Surrogate-model predictions

* ZnAl2Te4(100) (I-4)/LaSeF(10-10) (P63/mmc): ML-estimated r2SCAN+rVV10 ideal work of separation 0.32 J/m²
* LuTaO4(010) (P2/c)/CsO(010) (Immm): ML-estimated r2SCAN+rVV10 ideal work of separation 0.54 J/m²
* FeRh(100) (Pm-3m)/Ti3AlC2(0001) (P63/mmc): ML-estimated r2SCAN+rVV10 ideal work of separation 4.04 J/m²
* NdPdBi(110) (F-43m)/AlAs(110) (F-43m): ML-estimated r2SCAN+rVV10 ideal work of separation 1.14 J/m²
* I4/mcm W2B(211) on Fm-3m ThP(100): ML-estimated r2SCAN+rVV10 ideal work of separation 3.04 J/m²
* InGaSb2(112) (P-4m2) [zincblende (110)]/C(110) (Fd-3m): ML-estimated r2SCAN+rVV10 ideal work of separation 2.59 J/m²
* Rh(100) (Fm-3m)/AlP(110) (F-43m): ML-estimated r2SCAN+rVV10 (remark: this method failed a lab check: work of separation) ideal work of separation 3.67 J/m²
* LaRh2(111) (Fd-3m)/ZnSiO3(110) (C2/c): ML-estimated r2SCAN+rVV10 (remark: this method failed a lab check: work of separation) ideal work of separation 1.82 J/m²
* In(101) (I4/mmm)/CaPtO3(110) (Cmcm): ML-estimated r2SCAN+rVV10 (remark: this method failed a lab check: work of separation) ideal work of separation 2.32 J/m²
* Sc3InN(110) (Pm-3m)/LaSe(100) (Fm-3m): ML-estimated r2SCAN+rVV10 ideal work of separation 1.31 J/m²
* In(101)/ZnAl2O4(001): ML-estimated r2SCAN+rVV10 (remark: this method failed a lab check: a work of adhesion's change between two substrates) ideal work of separation 0.49 J/m²
* R-3m LiPb(01-12) on Pm-3n V3Sb(110): ML-estimated r2SCAN+rVV10 ideal work of separation 2.71 J/m²
* YMg(100) (Pm-3m)/Xe(100) (Fm-3m): ML-estimated r2SCAN+rVV10 (remark: this method failed a lab check: work of separation) ideal work of separation 0.19 J/m²
* Pd3S(111) (Cmcm)/Y2BiO2(103) (I4/mmm): ML-estimated r2SCAN+rVV10 ideal work of separation 2.02 J/m²
* Sr(111)/LaOBr(001): ML-estimated r2SCAN+rVV10 (remark: this method failed a lab check: a work of adhesion's change between two substrates) ideal work of separation 0.4 J/m²
* Im-3m Mo(100) on P63/mmc C(0001): ML-estimated r2SCAN+rVV10 ideal work of separation 1.65 J/m²
* MgPd(110) (Pm-3m)/Nb5N6(10-10) (P63/mcm): ML-estimated r2SCAN+rVV10 ideal work of separation 2.69 J/m²
* Pnma NiGe(101) on F-43m CuCl(110): ML-estimated r2SCAN+rVV10 (remark: this method failed a lab check: work of separation) ideal work of separation 1.35 J/m²
* Fd-3m LaRh2(110) on Pm-3m FeCo(110): ML-estimated r2SCAN+rVV10 ideal work of separation 3.53 J/m²
* CuZn(110)/ZnTiO3(10−14): ML-estimated r2SCAN+rVV10 (remark: this method failed a lab check: a work of adhesion's change between two substrates) ideal work of separation 1.03 J/m²
* RbBr(100) (Fm-3m)/SrMoO4(101) (I41/a): ML-estimated r2SCAN+rVV10 ideal work of separation 0.44 J/m²
* BaAg5(0001) (P6/mmm)/CaMg2As2(0001) (P-3m1): ML-estimated r2SCAN+rVV10 (remark: this method failed a lab check: work of separation) ideal work of separation 1.03 J/m²
* P63/m Nb3S4(10-10) on Fm-3m NbN(100): ML-estimated r2SCAN+rVV10 ideal work of separation 1.8 J/m²
* GeS(100) (Pnma)/HgI2(001) (P42/nmc): ML-estimated r2SCAN+rVV10 ideal work of separation 0.27 J/m²
* Pnma TiB(210) on I4/mmm SrGa4(103): ML-estimated r2SCAN+rVV10 ideal work of separation 2.38 J/m²
* TmN(100) (Fm-3m)/P(010) (Cmce): ML-estimated r2SCAN+rVV10 ideal work of separation 0.7 J/m²
* Ir4Si5(001) (P21/m)/Ti3Al(20-21) (P63/mmc): ML-estimated r2SCAN+rVV10 ideal work of separation 4 J/m²
* MnGa(001) (P4/mmm)/SnF3(100) (Fm-3m): ML-estimated r2SCAN+rVV10 (remark: this method failed a lab check: work of separation) ideal work of separation 1.66 J/m²
* Nb3Te(111) (Pm-3n)/Pd(111) (Fm-3m): ML-estimated r2SCAN+rVV10 ideal work of separation 4.34 J/m²
* LaMg2(111) (Fd-3m)/Mo2GaC(0001) (P63/mmc): ML-estimated r2SCAN+rVV10 ideal work of separation 3.55 J/m²
* Mo5Ge3(100) (I4/mcm)/NbGa3(101) (I4/mmm): ML-estimated r2SCAN+rVV10 ideal work of separation 2.44 J/m²
* LaRh(001) (Cmcm)/Ta2C(0001) (P-3m1): ML-estimated r2SCAN+rVV10 ideal work of separation 3.24 J/m²